A fitted model's guesses for materials that may not exist (not first-principles results).

Within ML-r²SCAN+U, Fe3 Hg1 O32 P8 Zn8 in P-1 is found to have a mean electron mass of 0.66 electron masses. NiBi2PbO6 in P-1 (at 300 K) was studied in ML-r²SCAN+U, where its isotopically pure lattice thermal conductivity equals 1.80 W/(m K). Within ML-r²SCAN, quasi-harmonic to first order, Al1 Cd1 Ga1 Ge1 N4 in I-4 is found to have a mean linear thermal expansion at 300 K by r2SCAN of 4.0 10⁻⁶/K. Within ML-r²SCAN+rVV10 with HSE06 band edges, the ZrSiS/ML ZrNCl contact (remark: this method failed a lab check) is found to have an electron barrier of 0.34 eV. Within ML-r²SCAN+rVV10, amorphous N81La19 oxide (remark: a learned potential made the glass) is found to have a density of 3.98 g/cm³. non-crystalline K24S76 was studied in ML-r²SCAN+rVV10 (remark: a learned potential made the glass), where its Young's modulus equals 13.8 GPa. Zn0.4375Cd0.5625Se/MgS0.9375Te0.0625 on In0.25Ga0.75As(110) was studied in ML-HSE06+SOC (remark: this method failed a lab check), where its electron barrier from the first layer into the second equals 1.00 eV. The (010) surface plane of Ba8 Ga1 In2 in C2/m was studied in ML-DFT-r2SCAN, where its work function equals 2.36 eV.